ML-r²SCAN with HSE06 band edges predicts that the point defect Te_As in OsSi4As4 (P4_2/ncm, tetragonal) (remark: further charges may be stable) has a charge-state transition level (0/1+) referenced to the VBM of 1.63 eV.

ML-r2SCAN predicts that CdLi2S2 (Pnma, orthorhombic) has a static k value of 9.9.

ML-r²SCAN+rVV10 predicts that ZrTiGe2Te2 (P4mm) has a K0 of 56 GPa.

ML-r2SCAN predicts that MgAuZn2 (Fm-3m, cubic) has a ρ(300 K) of 6.7 μΩ cm.

an ML model of the study of a defect (r²SCAN, against HSE06's band edges) gives the point defect H_i in Hf7SiO16 (P1, triclinic) (remark: further charges may be stable) a mid-gap defect formation energy in the most favourable chemical-potential limit of 0.90 eV.

an ML model of a learned potential predicts that glassy Si0.84Sc0.16O1.92 has a density (d) of 2.34 g/cm^3.

ML-r²SCAN+rVV10 predicts that the neutral point defect V_S in Ag2FeSiS4 (Pmn2_1, orthorhombic) (μ_S at the S-rich limit) has a defect formation energy of 2.60 eV.

ML-r²SCAN+rVV10 predicts that 2L-Ta2S (remark: this method failed a lab check) has a separation work of 0.622 J m-2.

ML-r²SCAN with HSE06 band edges predicts that N on S's site in Ag3AsS3 (P213) (remark: further charges may be stable) has a charge-state transition level (1-/0) referenced to the VBM of 0.45 eV.

ML-r2SCAN gives TiRu on a H-terminated diamond(001) substrate an interface energy per unit area of 2.94 J m-2.

ML-r²SCAN+rVV10 predicts that LiHfSi3As4 (C2/m) has an elastic shear modulus of 24.9 GPa.

ML-r²SCAN+U predicts that Mn2AsO2(PO4) (Pnma, orthorhombic) has an electron band mass of 0.48 m₀.

ML-r²SCAN+rVV10 with HSE06 band edges predicts that the Cd(0001)/SnS2 monolayer junction (remark: this method failed a lab check) has a φBn of 0.12 eV.

ML-r2SCAN predicts that Zr3Sn7O20 (Cmmm) (at 300 K) has a phonon thermal conductivity of the isotopically pure crystal of 24.1 W m-1 K-1.

ML-r2SCAN gives Sr3MgGe5O14 (P321) a K0 of 97 GPa.

ML-HSE06 + SOC gives the AlAsSb (Sb fraction 0.75)–Al0.875Ga0.125As0.1875Sb0.8125 heterointerface, pseudomorphic on GaSb(110) (remark: this method failed a lab check) a conduction band offset Ec(Al0.875Ga0.125As0.1875Sb0.8125) − Ec(AlAs0.25Sb0.75) of 0.05 eV.

ML-r²SCAN+rVV10 predicts that glassy Bi0.56Zr0.44O1.72 (remark: a learned potential made the glass) has a mass per unit volume of 7.24 g/cm^3.

ML-r2SCAN gives Hf3Os deposited on a-HfSiO4 (remark: a learned potential made the glass) a work of separation with slabs frozen at the interface geometry of 2.79 J m-2.

ML-r²SCAN+rVV10 gives 2L-Mn2NiSe4 (remark: this method failed a lab check) a separation work of 0.471 J m-2.

ML-r²SCAN+rVV10 predicts that the ruthenium diboride-structured RuB2(110)/Tl(0001) interface (remark: this method failed a lab check) has a work of interfacial separation per unit area of 1.60 J m-2.

ML-r²SCAN+rVV10 with HSE06 band edges predicts that monolayer SnS on Ir(111) (remark: this method failed a lab check) has a φBn of 0.96 eV.

ML-r2SCAN predicts that a (331)-oriented surface of Sr7MgF16 (Fm-3m, cubic) has a surface energy γ of 0.56 J m-2.

ML-r2SCAN gives amorphous Ge47As16Sb12Se25 (remark: a learned potential made the glass) a static dielectric constant ε0 of 23.5.

ML-r²SCAN+rVV10 gives ZrCl2(0001) (R3m) with a Ti3Al(10-10) (P6_3/mmc) overlayer, coincidence cell 2 (remark: this method failed a lab check) an interface separation energy of 0.60 J m-2.

ML-r²SCAN+rVV10 predicts that bilayer ScPS4 (remark: this method failed a lab check) has a separation work of 0.229 J m-2.

ML-r²SCAN+rVV10 with HSE06 band edges predicts that the rutile-structured MgF2(101)/Ba(110) interface has a φBn of 1.38 eV.

ML-HSE06 predicts that KCuThSe3 (C2, monoclinic) has an optical dielectric constant of 5.58.

ML-r2SCAN predicts that Rb3TaO4 (I-42m, tetragonal) (remark: without LO-TO splitting) has a maximum zone-center phonon frequency (no LO-TO splitting) of 796 cm⁻¹.

ML-r²SCAN+U gives Sr2CrUO6 (P2_1/c, monoclinic) an elastic shear modulus of 72 GPa.

an ML model of a dielectric-dependent hybrid + SOC predicts that K0.5Ag0.5NbO3/SrGeO3 on LaAl0.75In0.25O3(001) (remark: this method failed a lab check) has a valence band offset Ev(K0.5Ag0.5NbO3) − Ev(SrGeO3) of 0.49 eV.

ML-HSE06 gives SrRe2O8 (P-3m1) a predicted electronic band gap of 5.62 eV.

ML-r2SCAN predicts that a (111)-oriented surface of YAu (Pm-3m, cubic) has a workfunction of 3.02 eV.